At the ML-HSE06 hybrid DFT level, Si-Sc-Al-O-N glass (cation ratio Si:Sc:Al = 59:25:16, N/(N+O) = 0.21) (remark: a learned potential made the glass) shows a predicted gap with tail states of 4.47 eV. According to ML-r2SCAN with HSE06 band edges, a Nb substitutional on Hf in cadmium hafnate (space group No. 161) (remark: further charges may be stable) has a transition level above valence band (0/-1) of 4.12 eV. According to ML-r2SCAN meta-GGA, SnMgYLuO6 (space group No. 4) has a mean linear thermal expansion at 300 K of 7.8 ppm/K. According to ML-r2SCAN+rVV10, Pd(111) on TaC(110) (rock salt structure) (remark: this method failed a lab check) has a work of separation of 4.57 J/m².